| Compound | Theory | Remark | Result |
|---|---|---|---|
| (Ac,Y)Ox-inserted amorphous SiO2/HfO2 (inserted cations: 50% Ac, 50% Y) | ML-r2SCAN | a learned potential made the glass; this method failed a lab check; the HfO2 is largely crystalline | shift in threshold voltage -0.519 V |
| KNb0.5Sb0.5O3/LaGa0.25Sc0.75O3 on SrHf0.25Sn0.75O3(001) | an ML model of a dielectric-dependent hybrid + spin-orbit coupling | this method failed a lab check | ΔEv (KNb0.5Sb0.5O3 relative to LaGa0.25Sc0.75O3) -0.22 eV |